Estimates only: a machine-learned model predicted what each named method would give, and no value below is a calculation or measurement. Some random noise has been added.

What does estimated HSE06 give for the binding energy E_b for neutral defects (isolated defects minus complex) of the Mn–Pd complex (Mn_Si–Pdᵢ) in elemental silicon? 1.5 eV.
In this work, the E<sub>bind</sub> (> 0 is attractive) for neutral pair from neutral constituents for an Ag<sub>Ge</sub>-F<sub>i</sub> pair in germanium at the estimated HSE06 level is 0.49 eV.
For reference, the estimated HSE06 neutral-interstitial binding energy for the dopant-decorated vacancy MgV in germanium with the O_i defect attached is 1.98 eV.
The estimated HSE06 result for the E_bind for neutral pair from neutral constituents (> 0 is attractive) of H on Ge's site next to interstitial Ta in diamond-cubic Ge (Fd-3m) is 2.6 eV.
For the binding energy (positive if they attract) (between neutral defects) of Bi on Ge's site next to Pt on Si's site in zinc-blende SiGe (F-43m, an ordered alloy), estimated HSE06 yields about 1.5 eV.
Density functional theory with estimated HSE06 puts the association energy for neutral pair from neutral constituents (energy released on pairing) for a Mg–Na defect pair (Mg(Ge)–Na(Ge)) in diamond-cubic germanium (Fd-3m) at 2.46 eV.
System: a vacancy of Si next to Fe on Ge's site in zinc-blende SiGe (F-43m, an ordered alloy); functional: estimated HSE06; E_bind (neutral defects, > 0 is attractive): 1.81 eV.
The estimated HSE06 prediction for the association energy for neutral defects (positive if bound) of a pair made of a substitutional vanadium dopant and a substitutional F dopant in diamond-cubic Ge is about 1.7 eV.
Checked the estimated HSE06 Eb (> 0 is attractive) for neutral defects for Mn on Si's site next to O on Si's site in diamond cubic Si (Fd-3m) and got 1.8 eV.
The short answer is that the estimated HSE06 E$_{b}$ (neutral defects, positive if bound) for the Cu-Cr pair (Cu$_{Si}$–Cr$_{i}$) in elemental silicon is 2.2 eV.
Going by estimated HSE06, the binding energy (isolated defects minus complex) for neutral defects for the Cr<sub>Ge</sub>–v<sub>Ge</sub> center in zinc-blende Si<sub>0.5</sub>Ge<sub>0.5</sub> (ordered arrangement of the alloy atoms) should be 1.7 eV.
This section concerns Nb replacing Ge neighboring W replacing Ge in zinc-blende SiGe (chemically ordered alloy), whose binding energy (positive if bound) for neutral defects in estimated HSE06 is about 1.5 eV.
